Estimated by a model fitted to DFT

{"formula": "MnIr(110)/TiO2(110) [P4_2/mnm] interface", "xc": "ML-predicted r2SCAN+rVV10", "remark": "this method failed a lab check: work of separation", "ideal work of separation (W_sep) [J m⁻²]": 1.77}
{"formula": "Pm-3m ZrRh3(100) on F-43m AlP(110)", "xc": "ML-predicted r2SCAN+rVV10", "remark": "this method failed a lab check: work of separation", "ideal work of separation (W_sep) [J m⁻²]": 3.88}
{"formula": "Pm-3m YbPd(111) on P3221 SiO2(10-10)", "xc": "ML-predicted r2SCAN+rVV10", "remark": "this method failed a lab check: work of separation", "ideal work of separation (W_sep) [J m⁻²]": 2.68}
{"formula": "Mo3Ge(100)/cubic CsPbBr3(110) interface", "xc": "ML-predicted r2SCAN+rVV10", "remark": "this method failed a lab check: work of separation", "ideal work of separation (W_sep) [J m⁻²]": 1.17}
{"formula": "Ti-terminated 312 MAX-type Ti3SiC2(0001)–CuAu(101) interface", "xc": "ML-predicted r2SCAN+rVV10", "remark": "this method has passed no lab check, and failed one on pairs that react", "separation work [J m⁻²]": 3.99}
{"formula": "Al-terminated 211 MAX-type Ta2AlC(0001)–Na(110) interface", "xc": "ML-predicted r2SCAN+rVV10", "remark": "this method has passed no lab check, and failed one on pairs that react", "separation work [J m⁻²]": 1.16}
{"formula": "NbRu(101)/NaCl(110) interface", "xc": "ML-predicted r2SCAN+rVV10", "remark": "this method failed a lab check: work of separation", "ideal work of separation (W_sep) [J m⁻²]": 0.76}
{"formula": "hexagonal Co(10-10)/Ge(100) interface", "xc": "ML-predicted r2SCAN+rVV10", "remark": "this method failed a lab check: work of separation", "ideal work of separation (W_sep) [J m⁻²]": 3.07}
{"formula": "TaN-terminated TaN(0001) (ε-TaN type)–Ba(110) interface", "xc": "ML-predicted r2SCAN+rVV10", "remark": "this method has passed no lab check, and failed one on pairs that react", "separation work [J m⁻²]": 2.62}
{"formula": "Cu(100)/Ag2BaSnS4(001) interface", "xc": "ML-predicted r2SCAN+rVV10", "remark": "this method failed a lab check: work of separation", "ideal work of separation (W_sep) [J m⁻²]": 1.43}
{"formula": "Ba3SnO(111)/SnS2(0001) interface", "xc": "ML-predicted r2SCAN+rVV10", "remark": "this method failed a lab check: work of separation", "ideal work of separation (W_sep) [J m⁻²]": 1.45}
{"formula": "CuInO2(11-20)/BeS(110) interface", "xc": "ML-predicted r2SCAN+rVV10", "ideal work of separation (W_sep) [J m⁻²]": 1.43}
{"formula": "FeB(110)/V2AlC(0001) interface", "xc": "ML-predicted r2SCAN+rVV10", "ideal work of separation (W_sep) [J m⁻²]": 4.56}
{"formula": "RuAl(110)/LaScO3(100) interface", "xc": "ML-predicted r2SCAN+rVV10", "remark": "this method failed a lab check: work of separation", "ideal work of separation (W_sep) [J m⁻²]": 1.62}
{"formula": "Pm-3n V3Si(111) on Pm-3m ScRh3(111)", "xc": "ML-predicted r2SCAN+rVV10", "ideal work of separation (W_sep) [J m⁻²]": 4.53}
{"formula": "Ca2GeO4(100)/monoclinic HfO2(10-1) interface", "xc": "ML-predicted r2SCAN+rVV10", "ideal work of separation (W_sep) [J m⁻²]": 2.05}